Formula; Space group; System; Theory; Formation energy of a close antisite pair [eV]
ZnRu2Te5; Imm2, orthorhombic; paired Zn-on-Te and Te-on-Zn antisites, charge: 0; ML-DFT-r2SCAN; 2.81
CdAu2F8; P21/c, monoclinic; paired Au-on-Cd and Cd-on-Au antisites, charge: 0; ML-DFT-r2SCAN; 2.15
Mg3Ti2O7; Cmc21, orthorhombic; paired Mg-on-Ti and Ti-on-Mg antisites, charge: 0; ML-DFT-r2SCAN; 0.59
W2MoN5; Cmcm; N and Mo on each other's sites, charge: 0; ML-DFT-r2SCAN; 6.81
ordered In0.2Ga0.8Sb; R3m, rhombohedral; paired Ga-on-In and In-on-Ga antisites, charge: 0; ML-r²SCAN+rVV10; -0.20
TaZn3; Pm-3m, cubic; paired Ta-on-Zn and Zn-on-Ta antisites, charge: 0; ML-DFT-r2SCAN; 2.26
Cu2ZnP8; P21/c, monoclinic; paired Cu-on-Zn and Zn-on-Cu antisites, charge: 0; ML-DFT-r2SCAN; 0.31
Ba3Pd12Rh; P4/mmm; Ba and Rh on each other's sites, charge: 0; ML-DFT-r2SCAN; 1.69
TiMoRe2; R3m, rhombohedral; paired Mo-on-Ti and Ti-on-Mo antisites, charge: 0; ML-DFT-r2SCAN; -0.07
K2Fe2Ir3Pt3O16; C2/c, monoclinic; paired K-on-Pt and Pt-on-K antisites, charge: 0; ML-DFT-r2SCAN; 4.38
Rb4CdCl6; R-3c; Cd and Rb on each other's sites, charge: 0; ML-r²SCAN+rVV10; 1.41
Ti6C5O; P4/mmm, tetragonal; paired Ti-on-C and C-on-Ti antisites, charge: 0; ML-DFT-r2SCAN; 9.98